formula & space group & theory & result \\
\hline
COZr$_3$(130) surface & Cmcm & an ML model of the study of adsorption in HSE06+D4 (starting from r²SCAN's structures) & sulfur adsorption energy E$_{ads}$ at the HSE06-D4 level -3.88 eV \\
Al$_6$TiV(103) surface & P4/mmm & an ML model of the study of adsorption in HSE06+D4 (starting from r²SCAN+rVV10's structures) & oxygen adsorption energy E$_{ads}$ at the HSE06-D4 level -2.07 eV \\